Estimated by a model fitted to DFT

compound	functional	remark	interfacial work of separation [J/m²]
trigonal TiS₂(0001) covered by cubic Co₂FeAl(100)	ML-estimated r²SCAN+rVV10	this method failed a lab check: work of separation	2.31
TaB(101) with an Al(001) overlayer	ML-estimated r²SCAN+rVV10	this method has passed no lab check, and failed one on pairs that react	3.11
MoN(101̄1) with a RuAl(110) overlayer	ML-estimated r²SCAN+rVV10	this method has passed no lab check, and failed one on pairs that react	3.77
Cmcm ZrGe2(001) on P4/mbm Nb3Si2(100)	ML-estimated r²SCAN+rVV10	-	3.09
cubic Fe₄N(100) covered by trigonal Ni₂In₃(101̄0)	ML-estimated r²SCAN+rVV10	-	3.59
hexagonal ZnO(112̄0) covered by cubic CdF₂(110)	ML-estimated r²SCAN+rVV10	-	1
orthorhombic Sr₂Ta₂O₇(010) covered by cubic HfW₂(100)	ML-estimated r²SCAN+rVV10	this method failed a lab check: work of separation	1.66
orthorhombic ZrGe₂(010) covered by trigonal Ta₂N(0001)	ML-estimated r²SCAN+rVV10	-	4.81